Learned estimates of DFT results (not calculations)

formula	symmetry	method	conduction-band spin-splitting coefficient α [eV Å]
hexagonal K₂Mg₅Al₂Sb₆	P6₃cm	ML-r2SCAN + SOC	0.1113
orthorhombic ordered K₀.₅Li₀.₅O	Pmmm	ML-r2SCAN + SOC	0.0000
hexagonal La₃MoO₆	P6₃/mcm	ML-r2SCAN + SOC	0.0000
orthorhombic Sr₂PbSe₃	Immm	ML-r2SCAN + SOC	0.0000
rhombohedral Sr₈Tl₉Te₃P₅S₉Br₄	R3m	ML-r2SCAN + SOC	0.1984
trigonal Rb₃LiZn₂H₈	P3̄m1	ML-r2SCAN + SOC	0.0000
monoclinic KNaCdP₂O₇	P2₁/c	ML-r2SCAN + SOC	0.0000
monoclinic AgGaO(SeO₄)	C2/c	ML-r2SCAN + SOC	0.0000
Cs2SnAs2S6	P-3m1	ML-r2SCAN + SOC	0.0000
RaZr(AsO4)2	C2/m	ML-r2SCAN + SOC	0.0000
trigonal SrLi₂Sc₂BeF₁₂	P3̄1c	ML-r2SCAN + SOC	0.0000
TaOH3	P42/mnm	ML-r2SCAN + SOC	0.0000